Task: estimate the ML-r2SCAN+rVV10 with HSE06 band edges result for hexagonal Co(10-11) on a hexagonal SrCuAs(10-10) substrate (remark: this method failed a lab check).
Answer: electron injection barrier 0.68 eV

Q: What does ML-r2SCAN+rVV10 with HSE06 band edges give for orthorhombic MoP2(010) on a hexagonal CuScO2(11-20) substrate (remark: this method failed a lab check)?
A: The electron injection barrier is 2.14 eV.